# Learned estimates of DFT results for materials that may not exist

AcCl₃ (P6₃/m) by ML-r2SCAN+rVV10 -> mean electron mass 0.9 electron masses
CdZn4S5 (P-42m) by ML-r2SCAN+rVV10 (remark: without LO-TO splitting) -> top optical phonon 341 cm⁻¹
Sr2La2InGa6O15 (P1) by ML-r2SCAN, quasi-harmonic to first order -> mean linear thermal expansion at 300 K by r2SCAN 9 10⁻⁶/K
NiCo₃S₄ (Pmn2₁), neutral vacant S site (VS), S-rich by ML-r2SCAN+rVV10 -> defect formation energy 3.3 eV